Estimated by a model fitted to DFT

crystal; symmetry; system; functional; remark; result
C; Fd-3m; complex of Bi substituting for C and a C interstitial; ML-HSE06; -; charge-neutral pair binding energy 3.56 eV
zinc-blende AlAs; -; Mg_Al-V_Al complex; ML-HSE06; -; defect-pair binding energy for Mg_Al(-1) + v_Al(-3) → Mg_Al–v_Al(-4) -0.99 eV
rhombohedral LaAlO3; -; nearest-neighbour pair of the Mo-on-Al substitution and one B atom in place of a host Al atom; ML-HSE06; shallow levels aren't counted; transition level above valence band (+4/+3) 0.06 eV
rutile titania; -; Cu atom occupying a Ti lattice site adjacent to a vanadium interstitial defect; ML-estimated hybrid DFT (HSE06); -; binding energy (positive if they attract) (Cu_Ti(+1) + vanadium_i(+3) → Cu_Ti–vanadium_i(+4)) 0.51 eV
rutile GeO2; P42/mnm; nearest-neighbour configuration of C at a site normally held by Ge and Ti on the Ge sublattice; surrogate HSE06; -; binding energy (positive if they attract) (C_Ge(0) + Ti_Ge(0) → C_Ge–Ti_Ge(0)) 0.22 eV
GaSb; -; Ta in interstitial configuration [+2], zinc-blende; ML-estimated r2SCAN; -; activation energy for migration 1.71 eV
bixbyite Y2O3; -; complex of Cl at an O site and a Sn atom occupying an Y site; ML-predicted HSE06; -; complex binding energy for total charge -3 1.18 eV
GaAs; F-43m; F migration by the vacancy mechanism, zinc-blende, on As's site, paired with a vacancy of As, charge +3; surrogate HSE06; -; hopping barrier for long-range diffusion 2.2 eV
bixbyite In2O3; -; 1NN complex of a single Cu atom replacing In with the Mo_In substitutional defect; surrogate HSE06; shallow levels aren't counted; energy of the +1/0 transition above the valence band top 2.22 eV
4H-SiC; P63mc; Cu_C-Pd_C complex; estimated HSE06; -; association energy for Cu_C(-1) + Pd_C(0) → Cu_C–Pd_C(-1) 1.55 eV
InP; F-43m; interstitial Pt atoms, q = +2, zinc-blende; surrogate r2SCAN; -; hopping barrier for long-range diffusion 1.08 eV
Ir; -; Zn_Ir-V_Ir pair, fcc; ML-estimated r2SCAN; -; rate-limiting migration barrier 2.37 eV
zinc-blende GaP; -; Te on P's site next to interstitial Be; ML-estimated HSE06; -; binding energy (positive if they attract) (Te_P(+1) + Be_i(+2) → Te_P–Be_i(+3)) -0.92 eV
h-BN; P63/mmc; nearest-neighbour pair of Ge substituting for B and N substituting for B; surrogate HSE06; shallow levels aren't counted; transition level above valence band (+2/+1) 0.67 eV
wurtzite AlN; -; arsenic at a nitrogen site next to manganese replacing an aluminum atom; estimated HSE06; -; Fermi-level-dependent binding energy at the valence band's top -0.39 eV
diamond cubic Si; Fd-3m; interstitial C next to interstitial vanadium (V, which isn't a vacancy); surrogate HSE; -; binding energy for neutral defects (positive = bound) 2.29 eV